Estimated by a model fitted to DFT

Within ML-HSE, the Sn-N pair (Sn<sub>Al</sub>–N<sub>O</sub>) in alpha-Al<sub>2</sub>O<sub>3</sub> (#167) (remark: shallow levels aren't counted) is found to have a (0/+) thermodynamic transition level above the valence band edge of 1.99 eV.

Within estimated HSE, the F-Cu pair (F<sub>i</sub>–Cu<sub>Zr</sub>) in monoclinic O<sub>2</sub>Zr (remark: shallow levels aren't counted) is found to have a (2-/-) thermodynamic transition level above the valence band edge of 1.67 eV.

Within estimated HSE, the P-Mg pair (P<sub>Si</sub>–Mg<sub>Si</sub>) in c-Si (remark: shallow levels aren't counted) is found to have a (0/+) thermodynamic transition level above the valence band edge of 0.15 eV.

Within ML-estimated HSE, the vacancy-Hf pair (Vac<sub>Se</sub>–Hf<sub>Zn</sub>) in sphalerite SeZn (remark: shallow levels aren't counted) is found to have a (0/2+) thermodynamic transition level above the valence band edge of 1.51 eV.

Within ML-predicted HSE, the Mg-Br pair (Mg<sub>In</sub>–Br<sub>O</sub>) in bixbyite In<sub>2</sub>O<sub>3</sub> (#206) (remark: shallow levels aren't counted) is found to have a (2+/3+) thermodynamic transition level above the valence band edge of 0.36 eV.

The O-La pair (O<sub>i</sub>–La<sub>Ga</sub>) in hexagonal GaN was studied in surrogate HSE (remark: shallow levels aren't counted), where its (+/2+) thermodynamic transition level above the valence band edge equals 0.1 eV.

B on C's site next to Mg on Si's site in 4H-SiC (P63mc) was studied in surrogate HSE (remark: shallow levels aren't counted), where its (2-/-) thermodynamic transition level above the valence band edge equals 1.76 eV.

The La-Cu pair (La<sub>Ga</sub>–Cu<sub>Ga</sub>) in monoclinic Ga<sub>2</sub>O<sub>3</sub> was studied in estimated HSE (remark: shallow levels aren't counted), where its (0/+) thermodynamic transition level above the valence band edge equals 0.76 eV.